At the ML-r²SCAN level, Rh₂Pd₄Pt₅ (C2/m, monoclinic) shows a rigidity modulus of 82 GPa.

According to ML-r²SCAN, Hf₅Co₂ (C2/c, monoclinic) has a rigidity modulus of 41.0 GPa.

According to ML-r²SCAN, NaInGe (F4̄3m, cubic) has a rigidity modulus of 29.5 GPa.

According to ML-r²SCAN, YSc₁₃Fe₄Ni₂Te₄ (Cmcm, orthorhombic) has a rigidity modulus of 37.5 GPa.

According to ML-r²SCAN, Na₂Cd₂TeO₆ (C2/m, monoclinic) has a rigidity modulus of 37.4 GPa.

According to ML-r2SCAN+rVV10, Tl₃GeTe₃ (P1̄, triclinic) has a rigidity modulus of 7.9 GPa.

At the ML-r²SCAN level, Hf5Cu (P4/mbm) shows a rigidity modulus of 49 GPa.

At the ML-r²SCAN level, YNi₄Al₈ (I4/mmm, tetragonal) shows a rigidity modulus of 95 GPa.

At the ML-r²SCAN level, Ca₆NiSb₂ (P2/m, monoclinic) shows a rigidity modulus of 19.1 GPa.

According to ML-r2SCAN+U, ZnSe₃O₇ (Pnma, orthorhombic) has a rigidity modulus of 23.6 GPa.

At the ML-r2SCAN+rVV10 level, ordered CdTe₀.₂₅S₀.₇₅ (I4̄2m, tetragonal) shows a rigidity modulus of 15.1 GPa.

At the ML-r²SCAN level, BiSnO₂F (P2₁/m, monoclinic) shows a rigidity modulus of 17.1 GPa.

According to ML-r2SCAN+rVV10, Zr₁₀V₂Be₄CdSi₈Te₄ (P2/m, monoclinic) has a rigidity modulus of 57 GPa.

At the ML-r²SCAN level, Li₁₆Sc₃NiH₁₆ (Cmcm, orthorhombic) shows a rigidity modulus of 33.0 GPa.

According to ML-r2SCAN+U, PaFe₃Si₂O₁₀ (Ama2, orthorhombic) has a rigidity modulus of 56 GPa.

At the ML-r²SCAN level, Zr3Fe3Cu2Pt12 (I4mm) shows a rigidity modulus of 81 GPa.